Read every value below as a machine-learned estimate of what the stated method would give, not as a calculation or measurement. Some random noise has been added.

Estimated binding energy for neutral pair from neutral constituents (positive if bound) for a pair made of substitutional Fe on the La site and substitutional P on the O site in rhombohedral AlLaO3 (R-3c) (surrogate HSE06): about 2.7 eV.
Q: What is the surrogate HSE06 complex binding energy for neutral defects (energy cost of separating the pair) for a vacancy of Ga next to interstitial Zr in zinc-blende GaP (F-43m)? A: 5.6 eV.
The binding energy of the complex for neutral defects (positive means attraction) for tantalum in an interstitial position adjacent to nitrogen in an interstitial position (Ta_i–N_i) in o-hafnium oxide (Pca21), according to surrogate HSE06, is 5.4 eV.
Surrogate HSE06 binding energy (separated minus paired, all defects neutral) for In substituting for W with Bi at a site normally held by Se as its nearest neighbour in monolayer WSe₂: about 1.11 eV.
Result for the (N(S) + Sc(i)) complex in zinc blende ZnS, surrogate HSE06 level, binding energy (positive if they attract) (between neutral defects): 4.5 eV.
The predicted binding energy of the complex (neutral defects, energy released on pairing) for the Br$_{\mathrm{O}}$-Vac$_{\mathrm{O}}$ associate in zircon (ZrSiO$_{4}$), using surrogate HSE06, is about 1.38 eV.
The E_bind (energy cost of separating the pair) for neutral pair from neutral constituents for the Bi(P)–Pd(i) center in 3C-gallium(III) phosphide, according to surrogate HSE06, is 0.4 eV.
Going by surrogate HSE06, the binding energy (positive if they attract) (between neutral defects) for the complex formed by a Zr interstitial and F replacing O in monoclinic ZrO₂ (P2₁/c) should be about -0.41 eV.
Note that the surrogate HSE06 E_bind (neutral defects, positive = bound) for S on O's site next to interstitial Pt in α-Al2O3 (R-3c) is about 0.4 eV.
System: the complex formed by Te incorporated on the O sublattice and Au at an interstitial site in tetragonal SnO; functional: surrogate HSE06; binding energy (positive if they attract) (between neutral defects): about 0.1 eV.
The surrogate HSE06 result for the defect binding energy (pair and separate parts all uncharged, positive means bound) of a vacancy on the W sublattice immediately neighbouring Sb occupying one Se site in monolayer WSe₂ is about 1.3 eV.
Estimated E$_{bind}$ for neutral defects (positive means attraction) for a Li–O defect pair ($\mathrm{Li_{Al}}$–$\mathrm{O_{N}}$) in aluminum nitride (surrogate HSE06): 4.9 eV.
In this work, the binding energy Eb (neutral pair from neutral constituents, energy cost of separating the pair) for interstitial Pd next to interstitial Zn in ceria (CeO2) (Fm-3m) at the surrogate HSE06 level is 0.9 eV.
For a pair made of Si-site Zn and a Si-site vacancy in zincblende silicon carbide, the surrogate HSE06 association energy (neutral pair from neutral constituents, positive = bound) is 0.5 eV.
Using surrogate HSE06, we find that the complex binding energy (neutral pair from neutral constituents, positive means attraction) for Mg on Mo's site next to Te on S's site in 2H-MoS2 (P63/mmc) is 0.35 eV.
Within surrogate HSE06, the association energy for neutral defects (positive means attraction) for N substituting for O next to a H interstitial defect (N_{O}–H_{i}) in bixbyite In2O3 (Ia-3) comes to 3.03 eV.
The association energy (positive means attraction) for neutral pair from neutral constituents that surrogate HSE06 assigns to Cu on Hf's site next to interstitial Li in monoclinic HfO2 (P21/c) is 4.8 eV.
Note on substitutional cadmium on the scandium site adjacent to fluorine at an interstitial site in C-type scandium sesquioxide: pair binding energy for neutral defects (energy cost of separating the pair) with surrogate HSE06 is 0.6 eV.
